WTi$_3$TaSc$_3$ (P4/mmm) / ML-r2SCAN meta-GGA / bare plasma frequency ω$_{pl}$: 2.9 eV
interface of InAs$_{1-x}$Sb$_x$ (x = 0.5) with In$_{0.1875}$Ga$_{0.8125}$As$_{0.125}$Sb$_{0.875}$, (001) orientation, at the in-plane lattice constant of GaAs / ML-HSE06+SOC (remark: this method failed a lab check) / valence-band edge of InAs$_{0.5}$Sb$_{0.5}$ above that of In$_{0.1875}$Ga$_{0.8125}$As$_{0.125}$Sb$_{0.875}$: -0.1 eV
RhNaS$_2$(101) (P2$_1$/m) / ML-r2SCAN meta-GGA / IP: 4.3 eV
ZrHf$_2$NaN$_4$ (R3m) / ML-r2SCAN meta-GGA / bare plasma frequency ω$_{pl}$: 3.5 eV
KV4N7 (Pnma) / ML-r2SCAN meta-GGA / optical dielectric constant: 9
amorphous Ti51Ta26Hf15Si8 oxide / ML-r2SCAN+rVV10 (remark: a learned potential made the glass) / density: 5.8 g/cc
wurtzite-derived Mg$_2$PN$_3$ / ML-r2SCAN+rVV10 / estimated E$_g$: 4.4 eV
Ca$_6$CoC$_2$N$_7$ (P2$_1$2$_1$2), at 300 K / ML-r2SCAN meta-GGA / phonon thermal conductivity of the isotopically pure crystal: 2.6 W/m-K
YSeF (P31m) / ML-HSE06 hybrid DFT / optical dielectric constant: 4.8
RhCo$_7$O$_8$ (R3) / ML-r2SCAN, quasi-harmonic to first order / r²SCAN orientation-averaged coefficient of linear thermal expansion at 300 K: 7 ×10⁻⁶ K⁻¹
interface of KNbO$_3$ with PbSn$_x$Ti$_{1-x}$O$_3$ (x = 0.25), (001) orientation, at the in-plane lattice constant of SrTiO$_3$ / an ML model of a dielectric-dependent hybrid+SOC (remark: this method failed a lab check) / conduction-band edge of PbSn$_{0.25}$Ti$_{0.75}$O$_3$ above that of KNbO$_3$: 0.6 eV
Al5As3S3 (Pmc21) / ML-r2SCAN+rVV10 / electron effective mass m*: 0.4 m_e
amorphous Mg62Sb38 oxide / ML-r2SCAN meta-GGA (remark: a learned potential made the glass) / estimated bandgap with tail states: 3.0 eV
Zr$_3$Sr$_2$BaH$_6$Br$_{24}$ (P$\bar{1}$) / ML-r2SCAN+rVV10 / electron effective mass m*: 11 m_e
Bi2ZnO4 (C2/m), O migration by the vacancy mechanism, charge: -2, path: the easiest / ML-HSE06 on a learned potential's paths / E$_m$: 0.5 eV
ZrO$_2$–Sr$_3$Mo interface / ML-r2SCAN meta-GGA (remark: a learned potential made the glass) / unrelaxed W$_{sep}$: 3.1 J/m2